Machine-learning estimates:

Zr3TiSb2N2 [P3m1] was studied in ML-r²SCAN, where its reflectance at a wavelength of 633 nm equals 54.9 %.
Y<sub>2</sub>Ni<sub>3</sub> [Cmce, #64] was studied in ML-r²SCAN, where its reflectance at a wavelength of 633 nm equals 59.3 %.
Within ML-r²SCAN, Sc<sub>4</sub>RhPd<sub>2</sub>Zn [R-3m, #166] is found to have a reflectance at a wavelength of 633 nm of 53.0 %.
ScOsCu4 [F-43m] was studied in ML-r²SCAN, where its reflectance at a wavelength of 633 nm equals 60.6 %.
Ag<sub>5</sub>Au<sub>6</sub>In [Immm, #71] was studied in ML-r²SCAN, where its reflectance at a wavelength of 633 nm equals 89.1 %.
Within ML-r²SCAN, BaSmSi<sub>2</sub> [Amm2, #38] is found to have a reflectance at a wavelength of 633 nm of 41.1 %.
Ca<sub>3</sub>Si<sub>2</sub> [P4<sub>2</sub>/mnm, #136] was studied in ML-r²SCAN, where its reflectance at a wavelength of 633 nm equals 42.8 %.
Within ML-r²SCAN, V<sub>6</sub>Sn<sub>5</sub> [Im-3, #204] is found to have a reflectance at a wavelength of 633 nm of 51.0 %.
Sr<sub>4</sub>CaPdPt<sub>6</sub> [R-3m, #166] was studied in ML-r²SCAN, where its reflectance at a wavelength of 633 nm equals 58.0 %.
Nd<sub>6</sub>Si<sub>2</sub>PTe<sub>3</sub> [C2/m, #12] was studied in ML-r²SCAN+rVV10, where its reflectance at a wavelength of 633 nm equals 33.0 %.
Sr2CaCo3Au12 [P4/mmm] was studied in ML-r²SCAN, where its reflectance at a wavelength of 633 nm equals 60.3 %.
Au<sub>2</sub>HfAgIr<sub>4</sub> [P4/mmm, #123] was studied in ML-r²SCAN, where its reflectance at a wavelength of 633 nm equals 62.1 %.
Within ML-r²SCAN+rVV10, Sr<sub>6</sub>Bi<sub>5</sub>Te [C2/m, #12] is found to have a reflectance at a wavelength of 633 nm of 31.6 %.
Within ML-r²SCAN, La6Zn2C [P21/c] is found to have a reflectance at a wavelength of 633 nm of 61.5 %.
Sb4As3 [R-3m] was studied in ML-r²SCAN+rVV10, where its reflectance at a wavelength of 633 nm equals 70.5 %.
Pt3Pb2S2 [R-3m] was studied in ML-r²SCAN, where its reflectance at a wavelength of 633 nm equals 47.6 %.
Y<sub>12</sub>Pd<sub>5</sub>Ge [Immm, #71] was studied in ML-r²SCAN, where its reflectance at a wavelength of 633 nm equals 54.5 %.
Within ML-r²SCAN, Mg4OGa3 [Pmm2] is found to have a reflectance at a wavelength of 633 nm of 60.5 %.
Within ML-r²SCAN, Sr<sub>2</sub>MoSn<sub>2</sub> [C2/m, #12] is found to have a reflectance at a wavelength of 633 nm of 44.5 %.
Y<sub>5</sub>SbS<sub>4</sub> [Immm, #71] was studied in ML-r²SCAN, where its reflectance at a wavelength of 633 nm equals 52.6 %.
Ca<sub>2</sub>PtAl [Amm2, #38] was studied in ML-r²SCAN, where its reflectance at a wavelength of 633 nm equals 61.1 %.
CrNbCAs [Cm, #8] was studied in ML-r²SCAN, where its reflectance at a wavelength of 633 nm equals 51.5 %.
Sc<sub>4</sub>Mg<sub>3</sub>Zn [R-3m, #166] was studied in ML-r²SCAN, where its reflectance at a wavelength of 633 nm equals 56.5 %.
Within ML-r²SCAN, U<sub>5</sub>Al<sub>2</sub> [C2/c, #15] is found to have a reflectance at a wavelength of 633 nm of 66.0 %.